Neural-network predictions for real and hypothetical materials (not first-principles results).

## Y5Se4Te (space group No. 166)
ML-r2SCAN results
bulk modulus: 79 GPa

## ZnGa3S4 (space group No. 156)
ML-r2SCAN+rVV10 results
bulk modulus: 41 GPa